Estimates from a network trained on simulations for known or invented materials (not simulated directly)

When tetragonal In4Bi3P in P4mm, No. 99 is calculated with ML-r²SCAN+rVV10, the plasma frequency is 1.80 eV.
We ran ML-r²SCAN+rVV10 on glassy Nb0.77La0.23O2.27 (remark: a learned potential made the glass) and found that its density is 4.88 g/cm³.